Task: estimate the ML-r2SCAN result for La3SiN4F (space group Pnma, No. 62).
Answer: predicted band gap 2.29 eV

Q: What does ML-r2SCAN give for TiRhP2 (space group P63/mmc)?
A: The predicted band gap is 0.00 eV.